Q: What does ML-r2SCAN+rVV10 give for Ta(111)/WS₂ monolayer?
A: The unrelaxed work of separation is 1.60 J/m².

Q: What does ML-r2SCAN+rVV10 give for Ru(10-10)/ZrNCl monolayer?
A: The unrelaxed work of separation is 0.59 J/m².

Q: What does ML-r2SCAN+rVV10 give for Sn(101)/BiOI monolayer?
A: The unrelaxed work of separation is 0.27 J/m².

Task: estimate the ML-r2SCAN+rVV10 result for monolayer WSSe (S side down) on CoSi2(110).
Answer: unrelaxed work of separation 0.57 J/m²

Task: estimate the ML-r2SCAN+rVV10 result for monolayer WSi2N4 on Ru(10-11).
Answer: unrelaxed work of separation 0.61 J/m²

Task: estimate the ML-r2SCAN+rVV10 result for PtTe₂/ZrSe₃ monolayer.
Answer: unrelaxed work of separation 0.40 J/m²

Task: estimate the ML-r2SCAN+rVV10 result for As(01-12)/SnSe monolayer.
Answer: unrelaxed work of separation 0.44 J/m²

Q: What does ML-r2SCAN+rVV10 give for IrTe₂/WSe₂ monolayer?
A: The unrelaxed work of separation is 0.32 J/m².

Q: What does ML-r2SCAN+rVV10 give for monolayer MoSi2N4 on Pt3Sn(111)?
A: The unrelaxed work of separation is 0.47 J/m².

Q: What does ML-r2SCAN+rVV10 give for monolayer SnSe2 on TiN(100)?
A: The unrelaxed work of separation is 1.16 J/m².

Q: What does ML-r2SCAN+rVV10 give for monolayer PdS2 on Sn(100)?
A: The unrelaxed work of separation is 0.44 J/m².

Q: What does ML-r2SCAN+rVV10 give for Bi(0001)/GaS monolayer?
A: The unrelaxed work of separation is 0.21 J/m².

Q: What does ML-r2SCAN+rVV10 give for monolayer Sb2Te3 on VTe2?
A: The unrelaxed work of separation is 0.27 J/m².

Q: What does ML-r2SCAN+rVV10 give for monolayer ZrSe3 on Pd(111)?
A: The unrelaxed work of separation is 1.84 J/m².

Q: What does ML-r2SCAN+rVV10 give for Nb(100)/MoTe₂ monolayer?
A: The unrelaxed work of separation is 1.92 J/m².

Q: What does ML-r2SCAN+rVV10 give for monolayer WSe2 on Zn(10-10)?
A: The unrelaxed work of separation is 0.40 J/m².

Q: What does ML-r2SCAN+rVV10 give for monolayer ZrNCl on Ir(100)?
A: The unrelaxed work of separation is 0.42 J/m².

Q: What does ML-r2SCAN+rVV10 give for monolayer Sb2Te3 on Td-MoTe2?
A: The unrelaxed work of separation is 0.27 J/m².

Task: estimate the ML-r2SCAN+rVV10 result for Nb(110)/Bi₂Te₃ monolayer.
Answer: unrelaxed work of separation 3.55 J/m²

Q: What does ML-r2SCAN+rVV10 give for Rh(111)/WSSe monolayer (Se side down)?
A: The unrelaxed work of separation is 1.23 J/m².

Q: What does ML-r2SCAN+rVV10 give for VTe₂/Bi₂Te₃ monolayer?
A: The unrelaxed work of separation is 0.26 J/m².

Q: What does ML-r2SCAN+rVV10 give for NiAl(110)/PtTe₂ monolayer?
A: The unrelaxed work of separation is 1.08 J/m².

Q: What does ML-r2SCAN+rVV10 give for monolayer MoTe2 on AuAl2(111)?
A: The unrelaxed work of separation is 0.63 J/m².

Task: estimate the ML-r2SCAN+rVV10 result for Zr(0001)/antimonene monolayer.
Answer: unrelaxed work of separation 2.39 J/m²

Q: What does ML-r2SCAN+rVV10 give for CoSi₂(110)/GaSe monolayer?
A: The unrelaxed work of separation is 0.42 J/m².

Task: estimate the ML-r2SCAN+rVV10 result for Cu(110)/SnS₂ monolayer.
Answer: unrelaxed work of separation 4.36 J/m²

Q: What does ML-r2SCAN+rVV10 give for monolayer ZrNCl on ZrSiS?
A: The unrelaxed work of separation is 0.24 J/m².

Q: What does ML-r2SCAN+rVV10 give for TiN(100)/ZrNCl monolayer?
A: The unrelaxed work of separation is 0.80 J/m².

Task: estimate the ML-r2SCAN+rVV10 result for V(110)/ZrS₂ monolayer.
Answer: unrelaxed work of separation 3.41 J/m²

Task: estimate the ML-r2SCAN+rVV10 result for Ni(111)/WSSe monolayer (Se side down).
Answer: unrelaxed work of separation 1.03 J/m²

Task: estimate the ML-r2SCAN+rVV10 result for NiAl(110)/h-BN monolayer.
Answer: unrelaxed work of separation 0.30 J/m²

Q: What does ML-r2SCAN+rVV10 give for PdBi₂/PtTe₂ monolayer?
A: The unrelaxed work of separation is 0.46 J/m².